Estimated by a model fitted to DFT

According to surrogate r²SCAN+rVV10, I-4 ZnAl2Te4(100) on Pa-3 PtP2(100) has a work of separation W$_{sep}$ of 0.69 J/m2.

At the surrogate r²SCAN+rVV10 level, WB$_2$(0001) [P6$_3$/mmc] on a GaP(110) [F$\bar{4}$3m] substrate (remark: this method failed a lab check: work of separation) shows a work of separation W$_{sep}$ of 3.41 J/m2.

At the surrogate r²SCAN+rVV10 level, MgTa$_2$O$_6$(101) [P4$_2$/mnm] on a Ga$_2$O$_3$(10$\bar{1}$1) [R$\bar{3}$c] substrate shows a work of separation W$_{sep}$ of 1.22 J/m2.

At the surrogate r²SCAN+rVV10 level, PbS(110) [Fm$\bar{3}$m] on a Cu$_2$CdGeTe$_4$(001) [I$\bar{4}$2m] substrate shows a work of separation W$_{sep}$ of 0.63 J/m2.

At the surrogate r²SCAN+rVV10 level, P42/mnm IrO2(101) on Fm-3m NaF(100) (remark: this method failed a lab check: work of separation) shows a work of separation W$_{sep}$ of 0.49 J/m2.

At the surrogate r²SCAN+rVV10 level, I4/mcm AgAuF4(100) on I4mm BaSrTi2O6(110) [perovskite (100)] shows a work of separation W$_{sep}$ of 1.12 J/m2.

According to surrogate r²SCAN+rVV10, the Sr(111)–Ni$_2$B(112) (CuAl2 structure) interface (remark: this method has passed no lab check, and failed one on pairs that react) has a work of separation W$_{sep}$ of 2.64 J/m2.

At the surrogate r²SCAN+rVV10 level, I41/a SrMoO4(001) on Fm-3m KH(100) shows a work of separation W$_{sep}$ of 0.52 J/m2.